Properties predicted by machine learning for materials that may not exist:

With ML-r2SCAN+rVV10, we obtain for monolayer PtS2 on NbC(100) an unrelaxed interfacial cleavage energy of 1.12 J m⁻². With ML-r²SCAN, we obtain for Mg15Ga15Pt2 (C2) a plasma frequency of 3.82 eV. Calculations on Na2Mg3Cr2Cd12Te19 (P-1) with ML-HSEsol yield a total (electronic + ionic) dielectric constant of 11.2. Calculations on In21Ni7P24 (R-3m) with ML-r²SCAN yield a G of 38.1 GPa. Calculations on LiGaTiSiO6 (Cm) with ML-HSE yield an E_form of -2.64 eV atom⁻¹. Calculations on amorphous Sn53Ge32W15 oxide with ML-r2SCAN+rVV10 (remark: a learned potential made the glass) yield an elastic modulus (E) of 82 GPa. With ML-r²SCAN, we obtain for Y6CaTi2S14 (P-1) a me* of 3.4 m_0. Calculations on Ru2VO6 (C2/c) with ML-HSE yield a predicted band gap Eg of 0.36 eV. Calculations on PbTaS2 (I4/m) with ML-r²SCAN yield a ρ(300 K) of 62 μΩ cm. Calculations on amorphous Si65Y30Zr5 with ML-r²SCAN (remark: a learned potential made the glass) yield a formation energy per atom (E_form) of -0.42 eV atom⁻¹. With ML-r2SCAN+U, we obtain for SrInCoO4 (C2/m) an effective mass (holes) of 4.3 m_0. With ML-r2SCAN+rVV10, we obtain for Au(110)/GaSe monolayer an unrelaxed interfacial cleavage energy of 0.59 J m⁻².